ML-DFT (r2SCAN) gives SrCd3(GeO3)4 (space group R32) a hole effective mass of 4.6 m₀.

ML-DFT (r2SCAN) gives LiLu<sub>3</sub>TiGaSiO<sub>10</sub> (space group P2<sub>1</sub>/c, No. 14) a hole effective mass of 25.2 m₀.

ML-r²SCAN+U+rVV10 gives TlInFe<sub>2</sub>I<sub>7</sub> (space group P2/c, No. 13) a hole effective mass of 2.73 m₀.

ML-DFT (r2SCAN) predicts that Bi<sub>2</sub>SnO<sub>5</sub> (space group Pbca, No. 61) has a hole effective mass of 3.21 m₀.

ML-HSE06 with spin-orbit coupling where it matters, averaged at 300 K, over all directions predicts that BaCuBSe3 (space group C2/m) has an average hole effective mass (HSE06) of 0.62 m₀.

ML-DFT (r2SCAN) gives KSe<sub>2</sub>IO<sub>8</sub> (space group C2/m, No. 12) a hole effective mass of 5.1 m₀.

ML-r²SCAN+U gives MnPaO<sub>4</sub> (space group Pbcn, No. 60) a hole effective mass of 1.98 m₀.

ML-DFT (r2SCAN) predicts that NiCr2GeO6 (space group R3) has a hole effective mass of 7.3 m₀.